Machine-learning estimates for known or invented materials (not first-principles results)

AgPd6W (113) in P4/mmm; ML-DFT (r2SCAN); work function Φ 4.8 eV
manganese in I-43m, single tungsten impurity atom; ML-DFT (r2SCAN); heat of solution with respect to the pure elemental solute 0.3 eV
interface of β-Al0.75In0.5Ga0.75O3 with β-AlGaO3, strained to β-Al0.75In0.5Ga0.75O3 (010); an ML model of a dielectric-dependent hybrid + SOC (remark: this method failed a lab check); conduction band offset (β-AlGaO3 relative to β-Al0.75In0.5Ga0.75O3) 1.0 eV
Zr5CuPb3 in P63/mcm, (10-12) surface; ML-DFT (r2SCAN); work function Φ 3.9 eV
amorphous SiO2/HfO2 with a mixed-oxide dipole layer (75% Sn, 25% Cs); ML-DFT (r2SCAN) (remark: a learned potential made the glass; this method failed a lab check; the HfO2 is largely crystalline); V_th shift -0.56 V
LaNi4O16Sm7 in Pm, T = 300 K; ML-r²SCAN+U; κ_L (isotopically pure) 2.4 W m-1 K-1
glassy tin gallium zirconium niobium oxide (Ga/(Sn+Ga+Zr+Nb) = 0.25, Zr/(Sn+Ga+Zr+Nb) = 0.2, Nb/(Sn+Ga+Zr+Nb) = 0.15); ML-DFT (r2SCAN) (remark: a learned potential made the glass); DC dielectric constant 16
amorphous In51Sn27W22 oxide; ML-r²SCAN+rVV10 (remark: a learned potential made the glass); modulus of elasticity 95 GPa
CuGe7O32V8 in Cm; ML-r²SCAN+U; m_e* 7 m_e
Ag2Al4Ga5 in C2/m; ML-DFT (r2SCAN); Drude plasma energy ħΩ_p 6.6 eV
interface of InP0.5As0.5 with AlSb, strained to InP (001); ML-HSE06 + SOC (remark: this method failed a lab check); conduction band offset (AlSb relative to InAs0.5P0.5) 0.8 eV
AgNiPt2 (10-11) in R-3m; ML-DFT (r2SCAN); E_surf 1.7 J/m2
glassy AlSiLaON (23.8 at.% Al, 13 at.% Si, 6.5 at.% La, 27.2 at.% O and 29.5 at.% N); ML-r²SCAN with HSE06's shift (remark: a learned potential made the glass; this method failed a lab check); estimated optical gap E_opt from Tauc extrapolation 4.6 eV
Li3N3Ni3Sn2 in P-62m; ML-DFT (r2SCAN); estimated energy band gap 0.0 eV
Ca7Ta8O27 in R3m; ML-DFT (r2SCAN); valence-band hole effective mass 4 m_e
Be on ZnTe(001); ML-DFT (r2SCAN); interfacial energy 1.7 J/m2
AlB2Ni8 in C2/m; ML-DFT (r2SCAN); G 74 GPa
As28Bi5Ge2Mg7Ni35 in Pm; ML-r²SCAN+rVV10; G 46 GPa
GaLiSSe in Cc, vacancy on the Ga sublattice; ML-r²SCAN+rVV10 with HSE06 band edges (remark: further charges may be stable); charge-state transition level (0/+1) referenced to the VBM 1.1 eV
GaGeZr (10-10) in P63/mmc; ML-DFT (r2SCAN); work function Φ 4.3 eV
SmScO3 in Pnma; ML-r²SCAN+U; valence-band hole effective mass 2.2 m_e
Si(100) contacted by Mg3La; ML-r²SCAN with HSE06 band edges (remark: this method failed a lab check); Schottky barrier to the conduction band 0.2 eV
Ge4MnNi3Sr2 in P-4m2; ML-DFT (r2SCAN); Drude plasma energy ħΩ_p 3.5 eV
amorphous Sb29Ge33S38; ML-DFT (r2SCAN) (remark: a learned potential made the glass); DC dielectric constant 23
niobium, single antimony impurity atom; ML-DFT (r2SCAN); heat of solution with respect to the pure elemental solute -1.1 eV
interface of In0.0625Al0.8125Ga0.125As0.9375Sb0.0625 with In0.0625Ga0.9375As0.875P0.125, strained to GaAs (001); ML-HSE06 + SOC (remark: this method failed a lab check); conduction band offset (In0.0625Ga0.9375As0.875P0.125 relative to In0.0625Al0.8125Ga0.125As0.9375Sb0.0625) -0.2 eV
amorphous Sb61Si25Sn14 oxide; ML-r²SCAN+rVV10 (remark: a learned potential made the glass); dens. 5.0 g/cm^3
amorphous Si57Ti43 oxide; ML-hybrid DFT (HSE06) (remark: a learned potential made the glass); estimated band gap (tail states included) 4.6 eV
GaAs0.5625Sb0.4375/Al0.875Ga0.125As0.5Sb0.5 on InP(110); ML-HSE06 + SOC (remark: this method failed a lab check); valence band offset (GaAs0.5625Sb0.4375 relative to Al0.875Ga0.125As0.5Sb0.5) 0.4 eV
Ga3Ni8Ti5 (111) in Pm-3m; ML-DFT (r2SCAN); E_surf 2.0 J/m2
bilayer CuCl(OH); ML-r²SCAN+rVV10 (remark: this method failed a lab check); work of adhesion 0.45 J/m2
Ir2NiPo2 (001) in I4/mmm; ML-DFT (r2SCAN); work function Φ 3.7 eV